Output of a DFT surrogate for materials that may not exist

ML-r2SCAN run on GdSc3(BiO3)4 (space group R32) finished: first moment of the normalized phonon density of states = 293 cm⁻¹
ML-r2SCAN run on tetragonal IrRu₄In₆ (space group I-42m, no. 121) finished: first moment of the normalized phonon density of states = 139 cm⁻¹
ML-r2SCAN run on monoclinic Sm₂ZnIrO₆ (space group P2₁/c, no. 14) finished: first moment of the normalized phonon density of states = 310 cm⁻¹
ML-r2SCAN run on tetragonal Ba₂MgAuO₄ (space group P4/mmm, no. 123) finished: first moment of the normalized phonon density of states = 250 cm⁻¹
ML-r2SCAN run on cubic FrZnF₃ (space group Pm-3m, no. 221) finished: first moment of the normalized phonon density of states = 191 cm⁻¹
ML-r2SCAN+rVV10 run on hexagonal La₃AgGeTe₇ (space group P6₃, no. 173) finished: first moment of the normalized phonon density of states = 104 cm⁻¹
ML-r2SCAN run on cubic NiGaAs (space group F-43m, no. 216) finished: first moment of the normalized phonon density of states = 161 cm⁻¹
ML-r2SCAN run on monoclinic La₂₄Al₇MoO₄₈ (space group Cm, no. 8) finished: first moment of the normalized phonon density of states = 314 cm⁻¹
ML-r2SCAN run on cubic GaZn (space group Pm-3m, no. 221) finished: first moment of the normalized phonon density of states = 107 cm⁻¹
ML-r2SCAN run on orthorhombic Cs₃AgS₂ (space group Ibam, no. 72) finished: first moment of the normalized phonon density of states = 99 cm⁻¹
ML-r2SCAN run on Nb3As (space group Pm-3n) finished: first moment of the normalized phonon density of states = 177 cm⁻¹
ML-r2SCAN+rVV10 run on orthorhombic Ca₂C₃ (space group Immm, no. 71) finished: first moment of the normalized phonon density of states = 439 cm⁻¹
ML-r2SCAN run on orthorhombic Ca₂TaN₃ (space group Cmc2₁, no. 36) finished: first moment of the normalized phonon density of states = 355 cm⁻¹
ML-r2SCAN+rVV10 run on monoclinic Ag₂HgSiSeS₃ (space group Cm, no. 8) finished: first moment of the normalized phonon density of states = 185 cm⁻¹
ML-r2SCAN+rVV10 run on orthorhombic Gd₂HfS₅ (space group Pnma, no. 62) finished: first moment of the normalized phonon density of states = 197 cm⁻¹
ML-r2SCAN run on tetragonal double perovskite Sr₂GaSbO₆ finished: first moment of the normalized phonon density of states = 321 cm⁻¹